Surrogate-model predictions

Formula  Method  Remark  Work of separation [J/m²]
YB6(110) (Pm-3m) on top of ZnWO4(110) (P2/c)  ML-estimated r²SCAN+rVV10  this method failed a lab check: work of separation  1.9
P-421c Pd4Se(110) on R-3m Bi2Te2S(0001)  ML-estimated r²SCAN+rVV10  this method failed a lab check: work of separation  1.6
Ti2N(210) (P42/mnm) on top of MnPt(110) (P4/mmm)  ML-estimated r²SCAN+rVV10  -  3.7
Y2BiO2(101) (I4/mmm) on top of TmMg(100) (Pm-3m)  ML-estimated r²SCAN+rVV10  -  2.2
Pm-3n Mo3Si(100) on I41/amd In2S3(001)  ML-estimated r²SCAN+rVV10  this method failed a lab check: work of separation  2.2
AlB2(0001) (P6/mmm) on top of CaS(100) (Fm-3m)  ML-estimated r²SCAN+rVV10  this method failed a lab check: work of separation  0.6
PrCd(100) (Pm-3m) on top of PtAl(100) (P213)  ML-estimated r²SCAN+rVV10  -  2.7
Fm-3m YH2(111) on Pmmn RuB2(110)  ML-estimated r²SCAN+rVV10  -  2.6
LaCrO3(110) (Pnma) on top of Ge2As2Te5(0001) (P-3m1)  ML-estimated r²SCAN+rVV10  -  0.4
Nb5N6(0001) (P63/mcm) on top of LaN(100) (Fm-3m)  ML-estimated r²SCAN+rVV10  this method failed a lab check: work of separation  1.9
Ru7B3(0001) (P63mc) on top of ThS2(001) (Pnma)  ML-estimated r²SCAN+rVV10  this method failed a lab check: work of separation  2.6
YH2(110) (Fm-3m) on top of Ba3W2O9(01-12) (R-3c)  ML-estimated r²SCAN+rVV10  this method failed a lab check: work of separation  1.3
Sc3InN(110) (Pm-3m) on top of BaBiO3(010) (C2/m)  ML-estimated r²SCAN+rVV10  this method failed a lab check: work of separation  4.3
Ru5Si3(010) (Pbam) on top of CuAu(110) (P4/mmm)  ML-estimated r²SCAN+rVV10  -  3.1
Cr3C2(001) (Pnma) on top of Ta3AlC2(0001) (P63/mmc)  ML-estimated r²SCAN+rVV10  -  5.4
Fm-3m Co2MnSi(111) on Im-3m Na(111)  ML-estimated r²SCAN+rVV10  -  1.6